# Values estimated by a neural network for known or invented materials

With ML-DFT (r2SCAN), we obtain for HfTaMo2 [P4/mmm] a plasma frequency of 7.43 eV.
With ML-DFT (r2SCAN), we obtain for orthorhombic Sr<sub>2</sub>ScZn [Amm2] a plasma frequency of 2.17 eV.
With ML-DFT (r2SCAN), we obtain for RbPt5Ge2 [Immm] a plasma frequency of 3.85 eV.
With ML-r2SCAN+rVV10, we obtain for monoclinic PtAs<sub>2</sub>S<sub>2</sub> [P2<sub>1</sub>/m] a plasma frequency of 1.48 eV.
With ML-DFT (r2SCAN), we obtain for Al4CoRu3 [P4/mmm] a plasma frequency of 5.29 eV.
With ML-DFT (r2SCAN), we obtain for Ti3H5O [P-3m1] a plasma frequency of 2.82 eV.
With ML-r2SCAN+rVV10, we obtain for Rb2PdI6 [Fm-3m] a plasma frequency of 0.89 eV.
With ML-DFT (r2SCAN), we obtain for tetragonal ZrFeMnRu [P4mm] a plasma frequency of 3.45 eV.